Machine-learning estimates, not calculations

Pnma SrY2O4(001) on P42/mnm MnF2(110); ML-r2SCAN+rVV10; interfacial work of separation: 1.15 J/m²
W2C(010)/TlBiTe2(0001) interface; ML-r2SCAN+rVV10 (remark: this method failed a lab check: work of separation); interfacial work of separation: 1.42 J/m²
I41/amd Sn(110) on Immm Rb2PtS2(001); ML-r2SCAN+rVV10 (remark: this method failed a lab check: work of separation); interfacial work of separation: 0.39 J/m²
Nb5Si3(110)/Nd(0001) interface; ML-r2SCAN+rVV10; interfacial work of separation: 2.99 J/m²
CuTe(001)/Ba2ZrO4(001) interface; ML-r2SCAN+rVV10 (remark: this method failed a lab check: work of separation); interfacial work of separation: 0.39 J/m²
NdTe(100)/Cu2HgSiTe4(001) interface; ML-r2SCAN+rVV10 (remark: this method failed a lab check: work of separation); interfacial work of separation: 0.93 J/m²
RbLaS2(10-14)/CdTe(110) interface; ML-r2SCAN+rVV10; interfacial work of separation: 0.44 J/m²
Cu(100)/Na2Se(110) interface; ML-r2SCAN+rVV10 (remark: this method failed a lab check: work of separation); interfacial work of separation: 0.93 J/m²
Fm-3m AgCl(100) on F-43m GaN(100); ML-r2SCAN+rVV10; interfacial work of separation: 1.73 J/m²
Hf2Si(001)/hexagonal MoS2(0001) interface; ML-r2SCAN+rVV10 (remark: this method failed a lab check: work of separation); interfacial work of separation: 2.09 J/m²
ScAl3(100)/LaPt2(111) interface; ML-r2SCAN+rVV10; interfacial work of separation: 2.93 J/m²
V(110)/PdHg(110) interface; ML-r2SCAN+rVV10; interfacial work of separation: 3.37 J/m²
ScTe(10-10)/Pt2Si(101) interface; ML-r2SCAN+rVV10; interfacial work of separation: 1.38 J/m²
Fm-3m Ag(111) on P63mc CdBr2(0001); ML-r2SCAN+rVV10 (remark: this method failed a lab check: work of separation); interfacial work of separation: 0.37 J/m²
Ni3Ge(111)/cubic GeTe(111) interface; ML-r2SCAN+rVV10 (remark: this method failed a lab check: work of separation); interfacial work of separation: 1.55 J/m²
P6/mmm BaAg5(11-21) on P63/mmc Ru(0001); ML-r2SCAN+rVV10; interfacial work of separation: 2.56 J/m²
SnS(100)/cubic CdS(110) interface; ML-r2SCAN+rVV10; interfacial work of separation: 0.31 J/m²
Rh(001) on VC(001) (rock salt structure); ML-r2SCAN+rVV10 (remark: this method has passed no lab check, and failed one on pairs that react); interfacial work of separation: 3.84 J/m²
Na(110)/TiAl-ended Ti3AlC(111) (antiperovskite structure); ML-r2SCAN+rVV10 (remark: this method has passed no lab check, and failed one on pairs that react); interfacial work of separation: 1.21 J/m²
P6/mmm TaB2(10-11) on R-3m CuGaO2(01-12); ML-r2SCAN+rVV10 (remark: this method failed a lab check: work of separation); interfacial work of separation: 1.18 J/m²
LuRh2(111)/K2Te(111) interface; ML-r2SCAN+rVV10 (remark: this method failed a lab check: work of separation); interfacial work of separation: 0.85 J/m²
PdAs2(110)/InGaAs2(100) [zincblende (110)] interface; ML-r2SCAN+rVV10 (remark: this method failed a lab check: work of separation); interfacial work of separation: 1.33 J/m²
I-42m Cu2CdGeSe4(001) on I4/m Ba2CaWO6(001); ML-r2SCAN+rVV10; interfacial work of separation: 0.93 J/m²
Pbcm TlF(100) on R-3c Cr2O3(01-12); ML-r2SCAN+rVV10; interfacial work of separation: 0.52 J/m²
Mo2GaC(10-10)/TiW(110) [bcc (110)] interface; ML-r2SCAN+rVV10; interfacial work of separation: 4.14 J/m²
Pm-3m Cu3Au(110) on Fm-3m MgS(100); ML-r2SCAN+rVV10 (remark: this method failed a lab check: work of separation); interfacial work of separation: 1.25 J/m²
HfRu(100)/V3Si(110) interface; ML-r2SCAN+rVV10; interfacial work of separation: 5.3 J/m²
HoTl(100)/Os(0001) interface; ML-r2SCAN+rVV10; interfacial work of separation: 3.84 J/m²
Zr(0001) on BaSO4(100) (baryte structure); ML-r2SCAN+rVV10 (remark: this method failed a lab check: a work of adhesion's change between two substrates); interfacial work of separation: 1.15 J/m²
Mo(110)/La2TiO5(100) interface; ML-r2SCAN+rVV10 (remark: this method failed a lab check: work of separation); interfacial work of separation: 1.81 J/m²
MgAg(100)/AlN(11-20) interface; ML-r2SCAN+rVV10 (remark: this method failed a lab check: work of separation); interfacial work of separation: 1.67 J/m²
Mo(110)/cubic TaN(100) interface; ML-r2SCAN+rVV10; interfacial work of separation: 4.01 J/m²